Estimated by a model fitted to DFT

At the estimated r2SCAN+rVV10 level, the CaO$_2$H$_2$(0001) [P-3m1]/PdF$_4$(100) [Fdd2] interface shows a work of separation of 1.03 J/m².
At the estimated r2SCAN+rVV10 level, Ta-terminated ε-Fe2N-structured Ta$_2$N(0001) covered by Pt$_3$Sn(111) (remark: this method has passed no lab check, and failed one on pairs that react) shows a work of separation of 5.52 J/m².
According to estimated r2SCAN+rVV10, Pnma NiSi(011) on Pnma SrIn2O4(001) (remark: this method failed a lab check: work of separation) has a work of separation of 2.1 J/m².
According to estimated r2SCAN+rVV10, the Sr$_3$Sn$_2$O$_7$(100) [Cmcm]/PdSe$_2$(001) [Pbca] interface has a work of separation of 0.5 J/m².